Machine-learning estimates, not calculations

With ML-estimated HSE06, we obtain for the F_O-Na_Hf complex in HfZrO4 in Pc (an ordered alloy) (remark: shallow levels aren't counted) a E(+1/0) − E_VBM of 0.84 eV.

Calculations on a Mn atom occupying a La site paired with Te substituting for O in hexagonal La2O3 with surrogate HSE06 (remark: shallow levels aren't counted) yield a -2/-3 ionization level above the VBM of 5.02 eV.

Calculations on F on Si's site next to Mg on Si's site in 4H-SiC with surrogate HSE06 (remark: shallow levels aren't counted) yield a E(-2/-3) − E_VBM of 3.01 eV.

Calculations on P substituting for O paired with a Sc_Al substitution in α-Al2O3 with ML-predicted HSE06 (remark: shallow levels aren't counted) yield a +1/0 level, VBM-referenced of 2.89 eV.

With estimated HSE06, we obtain for the Al_In-Be_In pair in cubic In2O3 (remark: shallow levels aren't counted) a transition level above valence band (0/-1) of 1.33 eV.

Calculations on the Hf_Si-Be_i pair in alpha-quartz SiO2 with estimated HSE06 (remark: shallow levels aren't counted) yield a transition level above valence band (0/-1) of 7.75 eV.

With estimated HSE06, we obtain for beryllium in place of one gallium atom next to molybdenum in place of one gallium atom in wurtzite GaN in P63mc (remark: shallow levels aren't counted) a location of ε(+1/0) above the valence band edge of 1.99 eV.

With estimated HSE06, we obtain for the Mn_i defect immediately neighbouring substitutional Nb on the Ti site in anatase TiO2 (remark: shallow levels aren't counted) a thermodynamic charge transition level (+5/+4) from the valence band of 1.57 eV.

Calculations on the Ge_Si-Pd_Si complex in c-Si with ML-estimated HSE06 (remark: shallow levels aren't counted) yield a transition level for +2/+1 relative to the VBM of 0.02 eV.

Calculations on a nearest-neighbor pair of a P atom occupying a Si site and Br on the Ge site in zinc-blende SiGe in F-43m (an ordered alloy) with ML-predicted HSE06 (remark: shallow levels aren't counted) yield a transition level above valence band (+2/+1) of 0.6 eV.

With ML-estimated HSE06, we obtain for the first-neighbour pair formed by interstitial O and the B-on-Ga substitution in β-Ga2O3 in C2/m (remark: shallow levels aren't counted) a 0/-2 thermodynamic level (from VBM) of 3.37 eV.

With ML-predicted HSE06, we obtain for a complex of P substituting for Ce and Si on the Ce site in fluorite CeO2 (remark: shallow levels aren't counted) a thermodynamic charge transition level (+3/+2) from the valence band of 0.5 eV.